# Learned estimates of DFT results for known or invented materials

We ran ML-r²SCAN+rVV10 on Ag2GeS3(110) on Na2Se(111) (remark: this method failed a lab check) and found that its work of separation W_sep is 0.48 J m⁻².
We ran ML-r²SCAN+rVV10 on monolayer InSe on NiSi2(111) and found that its ideal work of separation (unrelaxed) is 0.30 J m⁻².
When the (011) facet of Fe1 O6 Sb3 in Pc is calculated with ML-r²SCAN+U+rVV10, the valence band maximum below the vacuum level is 5.68 eV.
We ran ML-r²SCAN+rVV10 with HSE06 band edges on the SrO2(001)/CuGaSe2(110) heterojunction and found that its valence band lineup (SrO2 measured from CuGaSe2) is -1.32 eV.